Task: estimate the ML-r2SCAN meta-GGA result for RbAsO₂F₂ [Pnma, #62].
Answer: elastic constant C33 30 GPa

Task: estimate the ML-r2SCAN meta-GGA result for Cd3Al2SeS5 [R3].
Answer: elastic constant C33 73 GPa